# Values estimated by a neural network for real and hypothetical materials

crystal; space group; system; theory; remark; ionization potential [eV]
LiFeAl4O8(110) surface; F-43m, no. 216; from the bulk band edges; ML-HSE06; -; 7.7
strontium fluoride chloride (SrClF); P4/nmm, no. 129; (100) surface, from the bulk band edges; ML-r²SCAN; -; 6.8
SnV2O5(131) surface; Cmcm, no. 63; from the bulk band edges; ML-r²SCAN; -; 5.0
Ba2Mg2ClF7(110) surface; P21/m, no. 11; from the bulk band edges; ML-HSE06; -; 8.4
Ra2LaNbO6; C2/m; (001) surface, from the bulk band edges; ML-HSE06; -; 3.6
MgPdF5(11-1) surface; C2/c, no. 15; from the bulk band edges; ML-r²SCAN; -; 8.3
BaSc2ZnO5; I4/mcm; (211) surface, from the bulk band edges; ML-r²SCAN; -; 4.9
HfZrSn2O6(0001) surface; R3m, no. 160; from the bulk band edges; ML-HSE06; -; 5.5
Pt31GeS32; Cm; (011) surface, from the bulk band edges; ML-HSE06; -; 5.9
Zr15WO9N16(11-23) surface; R3, no. 146; from the bulk band edges; ML-HSE06; -; 6.0
BaRaTm4Co2O10; Pnma; (121) surface, from the bulk band edges; ML-HSE06; 4f levels left out; 5.2
calcium metaniobate (CaNb2O6); Pbam, no. 55; (010) surface, from the bulk band edges; ML-r²SCAN; -; 6.9